ML estimates for materials that may not exist (not calculations):

Calculations on ML platinum disulfide supported on bismuth(0001) with ML-r2SCAN+rVV10 yield an ideal work of separation (unrelaxed) of 0.33 J/m2.
Calculations on Re on diamond(001) with ML-r2SCAN with HSE06 band edges (remark: this method failed a lab check) yield a barrier height Φ<sub>Bn</sub> of 4.35 eV.
With ML-r2SCAN on a learned potential's paths, we obtain for Sr<sub>i</sub> diffusion in Ni<sub>3</sub>O<sub>5</sub>Sr<sub>2</sub> [Cmmm, orthorhombic] (ion charge: 2, path: the easiest) an E<sub>mig</sub> of 1.43 eV.
Calculations on ML gallium telluride supported on 1T-TaSe<sub>2</sub> with ML-r2SCAN+rVV10 with HSE06 band edges (remark: this method failed a lab check) yield a barrier height Φ<sub>Bn</sub> of 1.27 eV.
Calculations on gallium(010) on a cuprous oxide (111) substrate with ML-r2SCAN+rVV10 with HSE06 band edges yield a barrier height Φ<sub>Bn</sub> of 0.93 eV.
Calculations on CsHGe2Br6 [R3] with ML-HSE06 hybrid DFT yield a predicted band-gap energy of 3.06 eV.
With ML-r2SCAN meta-GGA, we obtain for monoclinic F<sub>4</sub>Zr an electronic dielectric constant of 2.77.
Calculations on a Ge-on-Be antisite defect in Be<sub>2</sub>GeS<sub>4</sub> [P-42m, tetragonal] (at the defect's most favorable μ limit) with ML-r2SCAN with HSE06 band edges (remark: further charges may be stable) yield a defect formation energy at mid-gap of 1.06 eV.
With ML-r2SCAN meta-GGA, we obtain for La<sub>2</sub>O<sub>3</sub> (001) [Pnma, orthorhombic] (from the bulk band edges) an ionisation energy of 4.99 eV.
Calculations on Co<sub>7</sub>LiSi<sub>32</sub> [P-3m1, trigonal] with ML-DFT (PBEsol) yield an E<sub>f</sub> of -0.20 eV per atom.
Calculations on Fe<sub>2</sub>Pd<sub>5</sub> (101) [C2/c, monoclinic] with ML-r2SCAN meta-GGA yield a work function Φ of 4.68 eV.
Calculations on C<sub>3</sub>IrTa<sub>4</sub> [P6<sub>3</sub>/mmc, hexagonal] with ML-r2SCAN meta-GGA yield a predicted band-gap energy of 0.00 eV.
With ML-r2SCAN meta-GGA, we obtain for Cu<sub>4</sub>NiSn [F-43m, cubic] a plasma frequency of 5.54 eV.
With ML-HSE06 hybrid DFT, we obtain for PoSe<sub>2</sub> [C2/m, monoclinic] a predicted band-gap energy of 0.96 eV.
With ML-r2SCAN with HSE06's shift, we obtain for amorphous Ta<sub>14.1</sub>Al<sub>11.2</sub>Hf<sub>7.6</sub>O<sub>67.2</sub> (remark: a learned potential made the glass; this method failed a lab check) a predicted optical band gap (Tauc) of 4.91 eV.
Calculations on SiSr<sub>2</sub> (100) [Pnma, orthorhombic] with ML-RPBE yield an adsorption energy of atomic hydrogen at the GGA-RPBE level of -0.16 eV.
Calculations on bismuth(0001) on a zirconium disilicide (111) substrate with ML-r2SCAN+rVV10 (remark: this method failed a lab check) yield a work of separation of 0.68 J/m2.
Calculations on Au<sub>6</sub>HfTi<sub>2</sub> (11-1) [C2/m, monoclinic] with ML-r2SCAN meta-GGA yield an E<sub>surf</sub> of 1.52 J/m2.
With ML-RPBE, we obtain for La<sub>2</sub>N<sub>3</sub>Zr (010) [C2/c, monoclinic] an adsorption energy of atomic nitrogen at the GGA-RPBE level of -0.23 eV.
With ML-r2SCAN meta-GGA, we obtain for amorphous SiO2/HfO2 with an oxide layer of 75% Ce and 25% Sr (remark: a learned potential made the glass; this method failed a lab check; the HfO2 is largely crystalline) a ΔV<sub>th</sub> of -0.592 V.
With ML-r2SCAN on a learned potential's paths, we obtain for migration of the La vacancy in La<sub>2</sub>O<sub>7</sub>Si<sub>2</sub> [C2/m, monoclinic] (ion charge: 3, path: the easiest) an E<sub>mig</sub> of 1.43 eV.
With ML-HSE06 with spin–orbit coupling, we obtain for Hg0.375Cd0.625S0.0625Se0.9375/MgS0.25Se0.75 on In0.75Al0.25As(110) (remark: this method failed a lab check) a conduction band step from Hg<sub>0.375</sub>Cd<sub>0.625</sub>S<sub>0.0625</sub>Se<sub>0.9375</sub> to MgS<sub>0.25</sub>Se<sub>0.75</sub> of 1.58 eV.
With ML-r2SCAN meta-GGA, we obtain for Ga<sub>3</sub>Sc<sub>3</sub>Zn (112) [C2/m, monoclinic] a work function Φ of 4.10 eV.
With ML-r2SCAN meta-GGA, we obtain for PSbZr<sub>6</sub> [P4<sub>2</sub>22, tetragonal] a predicted band-gap energy of 0.00 eV.
With ML-r2SCAN meta-GGA, we obtain for B<sub>2</sub>Co<sub>5</sub>P [I4/mcm, tetragonal] a shear modulus G of 97 GPa.
With ML-HSE06 hybrid DFT, we obtain for the (110) surface of SrP7 [P21/c] (from the bulk band edges) an ionisation energy of 4.78 eV.
With ML-DFT-LDA, we obtain for CuGaMg<sub>2</sub> [R3m, rhombohedral] a predicted band-gap energy of 0.00 eV.
Calculations on Ni(111) on BaF2(110) (fluorite structure) with ML-r2SCAN+rVV10 with HSE06 band edges yield a barrier height Φ<sub>Bn</sub> of 3.72 eV.
Calculations on Eu2CrNbO6 [P63/mmc] with ML-r2SCAN+U yield an average linear thermal expansion coefficient at 300 K of 8.7 ppm/K.
Calculations on AcS<sub>3</sub>Y [Cmcm, orthorhombic] with ML-HSE06 hybrid DFT yield a predicted band-gap energy of 1.71 eV.
Calculations on La<sub>12</sub>MgN<sub>14</sub>TiZr<sub>12</sub> [I-4, tetragonal] with ML-r2SCAN meta-GGA yield a predicted band-gap energy of 0.00 eV.
Calculations on Cu<sub>5</sub>In<sub>3</sub>MgSr<sub>5</sub> [Pm, monoclinic] with ML-r2SCAN meta-GGA yield an E<sub>f</sub> of -0.21 eV per atom.